| compound | symmetry | case | functional | result |
|---|---|---|---|---|
| AlMgNi$_4$ | C2/m | - | ML-DFT (r2SCAN) | intraband plasma frequency 4.75 eV |
| Cu2BeGeS4 | P-1 | at 300 K | ML-DFT (r2SCAN) | isotope-pure lattice thermal conductivity (LTC) 7.0 W/(m K) |